Surrogate-model predictions

Formula	Space group	Case	Theory	Result
wurtzite AlN	-	Li_Al-Sr_Al pair	ML-estimated HSE06	binding energy of the +1 complex 1.75 eV
c-Si	-	Au_Si-Pt_Si complex	ML-estimated HSE06	neutral complex dissociation energy 1.48 eV
α-quartz GeO2	P3121	W on Ge's site next to a vacancy of O	ML-predicted HSE06	binding energy (positive if they attract) (W_Ge(+2) + v_O(+2) → W_Ge–v_O(+4)) -1.83 eV
HfO2	Pca21	complex of bromine in place of one oxygen atom and strontium at a hafnium site	estimated HSE06	binding energy (positive if they attract) (Br_O(+1) + Sr_Hf(0) → Br_O–Sr_Hf(+1)) 1.06 eV
alpha-quartz SiO2	P3221	extra Fe atom between lattice sites and one F atom in place of a host O atom on neighbouring sites	ML-estimated HSE06	binding energy associated with F_O(+1) + Fe_i(+2) → F_O–Fe_i(+3) -1.93 eV
alpha-GaN	-	Se on N's site next to interstitial H	estimated HSE06	association energy for Se_N(+1) + H_i(+1) → Se_N–H_i(+2) -0.51 eV
rock-salt MgO	-	complex of a Fe_Mg substitution and a Sc atom occupying a Mg site	estimated HSE06	pair binding energy (Fe_Mg(+1) + Sc_Mg(+1) → Fe_Mg–Sc_Mg(+2)) -0.42 eV
baddeleyite (ZrO2)	-	Ga_Zr-P_Zr complex	ML-HSE06	pair binding energy (Ga_Zr(-1) + P_Zr(-1) → Ga_Zr–P_Zr(-2)) 0.26 eV